ML-r2SCAN+rVV10 with HSE06 band edges predicts that F-43m InAs(110) on P63/mmc LaSeF(0001) has a valence band offset (InAs relative to LaSeF) of 0.85 eV.
ML-DFT (r2SCAN) predicts that a single Gd ↔ Te site swap in Gd2TeO6 in P212121 (charge: 0) has a total energy change on exchanging the positions of two nearby atoms of 4.05 eV.
ML-r2SCAN+rVV10 predicts that MoS2(0001) [R3m] with a CdSnP2(110) [I-42d] overlayer (remark: this method failed a lab check) has a work of interfacial separation of 0.25 J/m^2.
ML-DFT (r2SCAN) gives the (0001) surface of AuSc2Se4 in R-3m a workfunction of 6.40 eV.
ML-r2SCAN+rVV10 predicts that a Hf3CuO(0 1 0) slab in Cmcm has a workfunction of 3.80 eV.
ML-r2SCAN with HSE06 band edges gives a Ti-for-Sc substitution in Sr2BiScO6 in P21/c (remark: further charges may be stable) a (0/−) acceptor level above the valence band of 3.30 eV.
ML-HSE06 on a learned potential's paths gives Be interstitial migration in CuBe2GaS4 in I-4 (ion charge: 2, path: the easiest) a migration barrier of 0.66 eV.
ML-DFT (r2SCAN) predicts that a neutral Sr monovacancy in SrCuF4 in Cmc21 (Sr-rich limit) has a formation enthalpy of 10.21 eV.
ML-DFT (r2SCAN) gives Ti3Tc3Co in Cmcm an estimated VBM–CBM gap of 0.00 eV.
ML-DFT (r2SCAN) predicts that a Zr3Ni4As4(1 0 1) slab in I-42m has an ionization energy of 4.29 eV.
ML-DFT (r2SCAN) gives largely disordered LuTi on amorphous Al2O3 (remark: a learned potential made the glass) a work per unit area to separate the interface without relaxation of 4.68 J/m^2.
ML-DFT (r2SCAN) gives a BaZrN(0 0 1) slab in P42/mmc a workfunction of 2.37 eV.